Machine-learning estimates, not calculations

We ran surrogate HSE06 hybrid DFT on the complex formed by vanadium in an interstitial position and Cr replacing C in 4H-silicon carbide and found that its binding energy (energy released on pairing) for Cr_C (q = +1) + vanadium_i (q = +1) → (Cr_C-vanadium_i) (q = +2) is 1.01 eV.
We ran ML-estimated r2SCAN meta-GGA on diffusion of the N_O-V_O complex in polar orthorhombic hafnium oxide (-1 charge state) and found that its migration barrier is 2.74 eV.